Machine-learning estimates, not calculations

At the estimated r2SCAN+rVV10 level, tetragonal Bi₂OS₂(001) covered by tetragonal AlInAs₂(001) [zincblende (100)] shows a work of separation (WoS) of 0.63 J m-2. According to estimated r2SCAN+rVV10, tetragonal Bi₂O₂Se(112) covered by orthorhombic TaVO₅(101) has a work of separation (WoS) of 0.49 J m-2. According to estimated r2SCAN+rVV10, the Al-terminated Ti₃AlC₂(0001) (312 MAX structure)–Cu₃Au(111) interface (remark: this method has passed no lab check, and failed one on pairs that react) has an interfacial cleavage energy of 3.09 J m-2. At the estimated r2SCAN+rVV10 level, R-3m As(0001) on P63/mcm Hf5Ge3(0001) shows a work of separation (WoS) of 2.6 J m-2. At the estimated r2SCAN+rVV10 level, orthorhombic Sr₂Sn(001) covered by tetragonal Cu₂CdSnS₄(001) shows a work of separation (WoS) of 1.23 J m-2. According to estimated r2SCAN+rVV10, tetragonal InGaP₂(100) [zincblende (110)] covered by antifluorite Na₂Te(110) has a work of separation (WoS) of 0.54 J m-2. At the estimated r2SCAN+rVV10 level, L12 ThRh₃(100) covered by TaN(112̄0) (P6̄2m) shows a work of separation (WoS) of 3.42 J m-2. At the estimated r2SCAN+rVV10 level, Fm-3m Ca(110) on Fm-3m HfN(100) shows a work of separation (WoS) of 1.09 J m-2.